bilayer ZrTe2I2 | ML-r²SCAN+rVV10 (remark: this method failed a lab check) | W_sep 0.231 J m⁻²
ML ZrSe3/Pt(110) | ML-r²SCAN+rVV10 with HSE06 band edges (remark: this method failed a lab check) | φ_Bn 0.30 eV
Sc4Tl2Si6O21 in I4/mmm | ML-r2SCAN meta-GGA | direction-averaged phonon thermal conductivity of the isotopically pure crystal at 300 K from the Boltzmann transport equation with r2SCAN 3.7 W/m·K
MgZnNiO3 in P3m1 | ML-HSE06 hybrid DFT (remark: without LO-TO splitting) | highest Γ-point phonon frequency 603 cm^-1
Cs3Mg2HgSb3Se9 in P-1 | ML-r²SCAN+rVV10 | m_e* 0.90 m₀
Pb(111) on PtSi(111) (MnP structure) | ML-r²SCAN+rVV10 (remark: this method failed a lab check) | ideal work of separation 1.45 J m⁻²
CsK3H4I8 in R-3m | ML-r2SCAN meta-GGA | effective hole mass 2.13 m₀
CaBi2F8 in C2/m | ML-r2SCAN meta-GGA | effective hole mass 2.04 m₀
Nd8Ga4Cu3Ag in Fmmm | ML-r2SCAN meta-GGA (remark: 4f levels left out) | estimated band gap 0.00 eV
ML MoS2/Pd(110) | ML-r²SCAN+rVV10 | ideal work of separation (unrelaxed) 1.66 J m⁻²
orthorhombic BaMgF4(010) contacted by trigonal Co2AlSi2(11-20) | ML-r²SCAN+rVV10 with HSE06 band edges (remark: this method failed a lab check) | φ_Bn 3.08 eV
interface between Nb(110) and Ru-ended RuSi(111) | ML-r²SCAN+rVV10 (remark: this method failed a lab check) | ideal work of separation 4.28 J m⁻²
TbScO3 in Pnma, at a temperature of 300 K | ML-r2SCAN meta-GGA | monoisotopic lattice thermal conductivity 3.8 W/m·K
amorphous Zn5Te85S10 (at.%) | ML-r²SCAN+rVV10 (remark: a learned potential made the glass) | Young's modulus 19.7 GPa
Na3FBr2 in C2/m | ML-r²SCAN+rVV10 | m_e* 0.39 m₀
ML TiS3/Ni(100) | ML-r²SCAN+rVV10 | ideal work of separation (unrelaxed) 3.44 J m⁻²
interface between Pt(001) and LiTaO3(10−10) | ML-r²SCAN+rVV10 with HSE06 band edges | φ_Bn 2.17 eV
InAsSe3 in R3m | ML-r²SCAN+D4 | B_0 35.9 GPa
amorphous (SiO2)0.63(Y2O3)0.199(Al2O3)0.171 | ML-r²SCAN with HSE06's shift (remark: a learned potential made the glass; this method failed a lab check) | estimated E_Tauc 6.40 eV
GeRu2O6 in P2/c, (110)-oriented surface | ML-r2SCAN meta-GGA | fluorine adsorption energy calculated with the r²SCAN functional 0.12 eV
BaZr(BO3)2 in R-3, O vacancy, in the growth that favours it most | ML-r²SCAN with HSE06 band edges (remark: further charges may be stable) | defect formation energy at mid-gap 1.01 eV
I4/mmm Mn3Ga(112) on I41/amd LuPO4(110) | ML-r²SCAN+rVV10 (remark: this method failed a lab check) | ideal work of separation 0.81 J m⁻²
interface between Al3Sc(111) and CaTiO3(100) | ML-r²SCAN+rVV10 (remark: this method failed a lab check) | ideal work of separation 1.34 J m⁻²
D03 Fe3Al(110)/trigonal CaI2(0001) interface | ML-r²SCAN+rVV10 (remark: this method failed a lab check) | ideal work of separation 0.29 J m⁻²
amorphous (SiO2)0.679(Al2O3)0.258(ZrO2)0.063 | ML-r²SCAN+rVV10 (remark: a learned potential made the glass) | Young's modulus 87 GPa
Zn0.25Cd0.75S0.5Se0.5/In0.4375Al0.5625As0.375P0.625, coherently strained to (110)-oriented InAs0.0625P0.9375 | ML-HSE06 + SOC (remark: this method failed a lab check) | electron barrier from Zn0.25Cd0.75S0.5Se0.5 into In0.4375Al0.5625As0.375P0.625 0.63 eV
wurtzite-stannite Cu2ZnSiS4(010) grown on rhombohedral RbYS2(11-20) | ML-r²SCAN+rVV10 with HSE06 band edges | hole barrier from Cu2ZnSiS4 into RbYS2 0.46 eV
stack with a mixed oxide of scandium (75%) and lead (25%) between amorphous SiO2 and amorphous HfO2 | ML-r2SCAN meta-GGA (remark: a learned potential made the glass; this method failed a lab check; the HfO2 is largely crystalline) | ΔV_th -0.342 V
Sr3Mg2Si2N6 in C2/c | ML-HSE06 hybrid DFT | estimated band gap 3.32 eV
Sr2CdZn4Sn3 in P-4m2 | ML-r2SCAN meta-GGA | estimated band gap 0.00 eV
ZrMo2 on InAlAs2(001) | ML-r²SCAN with HSE06 band edges (remark: this method failed a lab check) | φ_Bn 0.47 eV
orthorhombic LaOS(111) contacted by cubic CoGa(110) | ML-r²SCAN+rVV10 with HSE06 band edges (remark: this method failed a lab check) | φ_Bn 1.92 eV